To the reader: each result here is what a machine-learned model estimates the named functional would give, not a calculation or measurement. Some random noise has been added.

With ML-predicted HSE06, the pair binding strength (energy by which the neutral pair lies below its separate neutral constituents) for Mn on a host lattice site paired with the Nb_Si substitutional defect at nearest-neighbour distance in silicon is 2.47 eV.
The table lists the ML-predicted HSE06 interstitial binding energy (relative to the existing neutral cluster and a distant neutral interstitial, positive if bound) for an extra Mn atom between lattice sites held at the vacancy-centred P2V cluster in Ge (Fd-3m) as about 4.1 eV.
Checked the ML-predicted HSE06 incremental binding energy (separate cluster and interstitial minus the combined complex, all neutral) for an extra Co atom between lattice sites bound to a monovacancy with three Mg substituted in its first shell in silicon and got about 2.61 eV.
When a vacancy with one vanadium atom in place of a host Si atom as its nearest neighbour in silicon is treated with ML-predicted HSE06, the defect binding energy (pair and separate parts all uncharged, positive means bound) is about 3.2 eV.
The ML-predicted HSE06 result for the pairing energy (isolated neutral defects minus neutral pair, positive if bound) of interstitial Ag directly beside the Br-on-Ge substitution in germanium is 1.9 eV.
Entry for a defect pair in SiGe (F-43m) with a single Hf atom replacing Ge next to H substituting for Si: ML-predicted HSE06 neutral-pair binding energy = 2.4 eV.
